## TlNaGdTaO$_5$(102) surface (I-42m)
ML-r²SCAN results
E$_{ads}$(F) from r2SCAN: -0.50 eV

## amorphous Ti$_{0.44}$Y$_{0.29}$Hf$_{0.27}$O$_x$
ML-r²SCAN+rVV10 results
remark: a learned potential made the glass
formation energy per atom (E$_{form}$): -3.62 eV atom⁻¹